- tetragonal dysprosium lithium telluride (DyLiTe2) [P-421m, #113], at T = 300 K: ML-r²SCAN+rVV10 isotopically pure lattice thermal conductivity 2.2 W/(m K)
- PdSeS [P212121], temperature: 300: ML-r²SCAN+rVV10 direction-averaged phonon thermal conductivity of the isotopically pure crystal at 300 K from the Boltzmann transport equation with r2SCAN 14 W/(m K)
- monoclinic strontium technetium bismuth oxide (Sr9TcBi3O3) [C2, #5], at T = 300 K: ML-r²SCAN+U isotopically pure lattice thermal conductivity 1.0 W/(m K)
- tetragonal CaCr3InGaO13 [P4mm, #99], temperature: 300: ML-r²SCAN direction-averaged phonon thermal conductivity of the isotopically pure crystal at 300 K from the Boltzmann transport equation with r2SCAN 1.5 W/(m K)
- trigonal AcGeMoO6 [P312, #149], at T = 300 K: ML-r²SCAN+U isotopically pure lattice thermal conductivity 5 W/(m K)
- LiNbO3-type MnSnO3, at T = 300 K: ML-r²SCAN isotopically pure lattice thermal conductivity 11 W/(m K)
- Na2CrTaV2O6 [P63/mmc]: ML-r²SCAN direction-averaged phonon thermal conductivity of the isotopically pure crystal at 300 K from the Boltzmann transport equation with r2SCAN 16 W/(m K)
- monoclinic RbLi11TaSb3S16 [P21, #4], at T = 300 K: ML-r²SCAN+rVV10 isotopically pure lattice thermal conductivity 0.8 W/(m K)
- rhombohedral potassium niobium oxide (KNbO3) [R-3, #148], at T = 300 K: ML-r²SCAN isotopically pure lattice thermal conductivity 4 W/(m K)
- monoclinic cobalt scandium oxide (CoScO3) [C2/c, #15]: ML-r²SCAN direction-averaged phonon thermal conductivity of the isotopically pure crystal at 300 K from the Boltzmann transport equation with r2SCAN 16 W/(m K)
- cubic KBaZrNbO6 [F-43m, #216], temperature: 300: ML-r²SCAN direction-averaged phonon thermal conductivity of the isotopically pure crystal at 300 K from the Boltzmann transport equation with r2SCAN 5 W/(m K)
- rhombohedral lithium barium arsenide (Li4BaAs2) [R-3m, #166]: ML-r²SCAN direction-averaged phonon thermal conductivity of the isotopically pure crystal at 300 K from the Boltzmann transport equation with r2SCAN 2.9 W/(m K)